Machine-learning estimates, not calculations

film of Bi<sub>2</sub>SiO<sub>5</sub>(100) on Cu<sub>3</sub>TaS<sub>4</sub>(110)
functional: surrogate r²SCAN+rVV10
interfacial work of separation: 0.9 J/m2

film of SiO<sub>2</sub>(100) [P4<sub>1</sub>2<sub>1</sub>2] on LuN(100)
functional: surrogate r²SCAN+rVV10
interfacial work of separation: 2.3 J/m2

film of tetragonal MoO<sub>2</sub>(100) on IrGe(001)
functional: surrogate r²SCAN+rVV10
interfacial work of separation: 1.1 J/m2

film of MgAg(100) on Hf<sub>2</sub>Si(001)
functional: surrogate r²SCAN+rVV10
interfacial work of separation: 3 J/m2

film of Ag<sub>2</sub>GeO<sub>3</sub>(011) on In<sub>4</sub>Te<sub>3</sub>(010)
functional: surrogate r²SCAN+rVV10
interfacial work of separation: 1.1 J/m2

film of Zr<sub>2</sub>Se(110) on Ir<sub>3</sub>Ge<sub>7</sub>(110)
functional: surrogate r²SCAN+rVV10
interfacial work of separation: 3 J/m2

P21/m TaSe3(10-2) on Fm-3m Ag(110)
functional: surrogate r²SCAN+rVV10
interfacial work of separation: 1 J/m2

P63/mmc Ru(0001) on F-43m SiGe(110)
functional: surrogate r²SCAN+rVV10
remark: this method failed a lab check: work of separation
interfacial work of separation: 4 J/m2

film of Os(0001) on Nb<sub>3</sub>Al<sub>2</sub>C(100)
functional: surrogate r²SCAN+rVV10
interfacial work of separation: 4.8 J/m2

film of cubic C(100) on MgTe<sub>2</sub>(100)
functional: surrogate r²SCAN+rVV10
interfacial work of separation: 1.3 J/m2

film of TmTl(111) on Si(111)
functional: surrogate r²SCAN+rVV10
remark: this method failed a lab check: work of separation
interfacial work of separation: 2.5 J/m2

film of Cu(110) on Ir(100)
functional: surrogate r²SCAN+rVV10
interfacial work of separation: 4.2 J/m2

film of TaRu(101) on ZrRh<sub>3</sub>(110)
functional: surrogate r²SCAN+rVV10
interfacial work of separation: 4.9 J/m2

Fm-3m Co(111) on P63/mmc Hf2S(0001)
functional: surrogate r²SCAN+rVV10
interfacial work of separation: 4.5 J/m2

film of LiPd(10-11) on Co<sub>2</sub>MnAl(111)
functional: surrogate r²SCAN+rVV10
interfacial work of separation: 3.2 J/m2

P-3m1 Ni2In3(0001) on Cmcm ZrSi(001)
functional: surrogate r²SCAN+rVV10
interfacial work of separation: 2 J/m2

P6/mmm TiB2(0001) on R-3m CaCN2(01-12)
functional: surrogate r²SCAN+rVV10
remark: this method failed a lab check: work of separation
interfacial work of separation: 1.8 J/m2

film of Ta<sub>2</sub>C(01-11) on Co<sub>2</sub>AlSi<sub>2</sub>(01-11)
functional: surrogate r²SCAN+rVV10
interfacial work of separation: 3.5 J/m2

Fd-3m ZnRh2O4(100) on Pa-3 RuSe2(100)
functional: surrogate r²SCAN+rVV10
interfacial work of separation: 1.9 J/m2

film of Li<sub>2</sub>Te(111) on NaCl(110)
functional: surrogate r²SCAN+rVV10
interfacial work of separation: 0.4 J/m2

film of AuSn<sub>4</sub>(001) on ZrSiO<sub>4</sub>(100)
functional: surrogate r²SCAN+rVV10
remark: this method failed a lab check: work of separation
interfacial work of separation: 0.6 J/m2

film of Ru(0001) on ThCu<sub>2</sub>P<sub>2</sub>(10-11)
functional: surrogate r²SCAN+rVV10
remark: this method failed a lab check: work of separation
interfacial work of separation: 2.9 J/m2

Fm-3m K2Te(110) on C2/m MgV2O6(001)
functional: surrogate r²SCAN+rVV10
interfacial work of separation: 0.5 J/m2

P-6m2 WC(10-10) on Pm-3m ZrIr3(111)
functional: surrogate r²SCAN+rVV10
interfacial work of separation: 4.9 J/m2

film of ZrS(001) on TiSi(210)
functional: surrogate r²SCAN+rVV10
interfacial work of separation: 1.2 J/m2

film of CuAl(11-2) on Tm(10-11)
functional: surrogate r²SCAN+rVV10
interfacial work of separation: 3 J/m2

CuAu(101)–Ta<sub>2</sub>O<sub>5</sub>(111) (B-type pentoxide structure) interface
functional: surrogate r²SCAN+rVV10
remark: this method failed a lab check: a work of adhesion's change between two substrates
interfacial work of separation: 0.7 J/m2

film of Li(110) on YGe(001)
functional: surrogate r²SCAN+rVV10
interfacial work of separation: 1.4 J/m2

I4/mmm Ca4P2O(001) on I-42m Cu2CdSnTe4(001)
functional: surrogate r²SCAN+rVV10
interfacial work of separation: 0.9 J/m2

film of Co<sub>2</sub>MnSi(110) on KMgF<sub>3</sub>(110)
functional: surrogate r²SCAN+rVV10
remark: this method failed a lab check: work of separation
interfacial work of separation: 0.6 J/m2

film of NbGa<sub>3</sub>(101) on SnO(001)
functional: surrogate r²SCAN+rVV10
remark: this method failed a lab check: work of separation
interfacial work of separation: 1 J/m2

Zr(0001) on Nb2O5(110) (B-type pentoxide structure)
functional: surrogate r²SCAN+rVV10
remark: this method failed a lab check: a work of adhesion's change between two substrates
interfacial work of separation: 3.3 J/m2